Within ML-r²SCAN, the (211) surface of K2Ni2O3 (I213) is found to have an E_surf of 0.6 J/m2. Within ML-r²SCAN, the (11-2) surface of Ti2Pt7 (P21/m) is found to have an E_surf of 1.9 J/m2. Within ML-r2SCAN+rVV10, Ga₄AsP₃(131) surface (Cmmm) is found to have an E_surf of 0.8 J/m2. The (001) surface of MgInSi (P-1) was studied in ML-r²SCAN, where its E_surf equals 0.5 J/m2. The (100) surface of Li6Pt4Zn5Sn4SiS20 (I-4) was studied in ML-r²SCAN, where its E_surf equals 0.5 J/m2. Within ML-r²SCAN, the (10-10) surface of LaTc3OsN4 (P63/mmc) is found to have an E_surf of 1.8 J/m2. GdRh₃(221) surface (Pm3̄m) was studied in ML-r²SCAN, where its E_surf equals 1.8 J/m2. Mg₄NiGe(112) surface (P4/nbm) was studied in ML-r²SCAN, where its E_surf equals 0.9 J/m2. Within ML-r2SCAN+rVV10, Na₆LiLa₁₄As₇S₁₄(0001) surface (P3̄) is found to have an E_surf of 0.5 J/m2. Pb₃Co₂Te₂O₁₂(010) surface (Cc) was studied in ML-r²SCAN, where its E_surf equals 0.8 J/m2. niobium monophosphide(112̄0) surface (P6̄m2) was studied in ML-r²SCAN, where its E_surf equals 2.4 J/m2. The (151) surface of Pd13Be11Al2 (Cmmm) was studied in ML-r²SCAN, where its E_surf equals 1.7 J/m2. Within ML-r²SCAN, Sr₃TaO₆(0001) surface (R3̄) is found to have an E_surf of 0.6 J/m2. Within ML-r2SCAN+rVV10, the (001) surface of ZnZrB4C16N16 (C2/m) is found to have an E_surf of 0.2 J/m2. Within ML-r²SCAN, Y₄Al₆O₁₅(001) surface (C2/c) is found to have an E_surf of 1.5 J/m2. Within ML-r²SCAN, the (01-11) surface of RuSrPd2As2 (P-3m1) is found to have an E_surf of 0.8 J/m2. Y₄Mg₂Ti₃Ir₉(001) surface (Cmmm) was studied in ML-r²SCAN, where its E_surf equals 1.8 J/m2. BaIn₂Se₂(011̄8) surface (R3̄m) was studied in ML-r2SCAN+rVV10, where its E_surf equals 0.3 J/m2. Within ML-r²SCAN, the (0001) surface of Cs3TlBr4 (R-3m) is found to have an E_surf of 0.1 J/m2. Zr₅Sb₄(011̄4) surface (P3̄m1) was studied in ML-r²SCAN, where its E_surf equals 1.0 J/m2. Zr₅Sb₃(0001) surface (P6₃/mcm) was studied in ML-r2SCAN+rVV10, where its E_surf equals 1.4 J/m2. Ac₁₆SiO₁₉(SO₃)₇(011̄) surface (P1) was studied in ML-r²SCAN, where its E_surf equals 0.7 J/m2. Sr₄(O₂)F₆(001) surface (C2/m) was studied in ML-r2SCAN+rVV10, where its E_surf equals 0.5 J/m2. Within ML-r²SCAN, GaScS(210) surface (P2₁3) is found to have an E_surf of 0.6 J/m2.